Read every value below as a machine-learned estimate of what the stated method would give, not as a calculation or measurement. Some random noise has been added.

Density functional theory with ML-estimated r²SCAN+rVV10 puts the relaxed work of separation (impurity left on the energetically preferred surface) for disilicon dinitride oxide (010) (sinoite structure) coated with indium(101), with carbon at 3.5 atoms per nm² at the boundary (remark: this method failed its lab check) at 1.3 J m⁻².
Result for a vacancy of Zr next to Hf on Zr's site in ZrSiO4 (I41/amd), ML-estimated HSE level, binding energy (positive if they attract) (between neutral defects): -0.3 eV.
Turning to the N_Si substitutional defect at the junction of Ni₃Ge and silicon(001) (remark: an idealized interface), the ML-estimated r²SCAN best-site segregation energy (interface minus semiconductor interior) amounts to about -2.0 eV.
Turning to interstitial Pd next to interstitial vanadium in diamond-cubic Ge (Fd-3m), the ML-estimated HSE binding energy of the complex (energy cost of separating the pair) for neutral pair from neutral constituents amounts to 1.27 eV.
The ML-estimated HSE number for the Eb (neutral defects, energy released on pairing) of the complex formed by substitutional Hf on the Ga site and Cl at an interstitial site in zinc-blende gallium arsenide is 1.8 eV.
Going by ML-estimated HSE, the E_b (neutral pair from neutral constituents, positive means attraction) for the In_Ge–Ru_i complex in zinc blende Si0.5Ge0.5 (alloy in an ordered configuration) should be 1.2 eV.
At the ML-estimated r²SCAN level, the solute segregation energy (energy with the dopant at its preferred interface site less that with it in the semiconductor) for interstitial gold at the buried interface of a-Ta₀.₇La₀.₃O₂.₂-covered silicon(001) (remark: an idealized interface; a learned potential made the glass) is about -0.9 eV.
The ML-estimated r²SCAN result for the film-substrate work of separation (including relaxation, with the impurity remaining on the surface where it is more stable) of a layer of ruthenium(0001) on a substrate of BaO-terminated barium stannate (001) (cubic perovskite structure) with zirconium at 7.9 atoms per nm² sandwiched between them (remark: not checked against measurements) is 1.8 J m⁻².
